Estimated by a model fitted to DFT

[estimated r2SCAN+rVV10] tetragonal RbAgO (101)/orthorhombic Ge2ON2 (100) stack: separation work = 1.5 J/m2
[estimated r2SCAN+rVV10] Pnma Ni2Si(001) on P63/mmc MnSb(10-10): separation work = 2.3 J/m2
[estimated r2SCAN+rVV10] tetragonal Ca4Sb2O (001)/tetragonal BaS3 (001) stack: separation work = 0.76 J/m2
[estimated r2SCAN+rVV10] orthorhombic Hf3AlN (001)/tetragonal V3B2 (201) stack: separation work = 3.99 J/m2
[estimated r2SCAN+rVV10] tetragonal CoPt (101)/rhombohedral RbIO3 (11-20) stack (remark: this method failed a lab check: work of separation): separation work = 0.92 J/m2
[estimated r2SCAN+rVV10] P4/mmm PdHg(110) on P63/mmc Be(0001): separation work = 2.51 J/m2
[estimated r2SCAN+rVV10] rhombohedral Ba3Nb2O8 (0001)/cubic PbS (100) stack: separation work = 0.41 J/m2
[estimated r2SCAN+rVV10] P-3m1 BaMg2Sb2(0001) on P-62m CaAgP(10-10): separation work = 1.31 J/m2
[estimated r2SCAN+rVV10] orthorhombic ScGe2 (010)/rutile-type RuO2 (100) stack: separation work = 3.78 J/m2
[estimated r2SCAN+rVV10] Pnma BaI2(100) on R-3c NdAlO3(01-12): separation work = 0.88 J/m2
[estimated r2SCAN+rVV10] cubic ScAl3 (110)/tetragonal ScVO4 (101) stack (remark: this method failed a lab check: work of separation): separation work = 1.68 J/m2
[estimated r2SCAN+rVV10] cubic InP (110)/cubic K2Pt (110) stack: separation work = 1.03 J/m2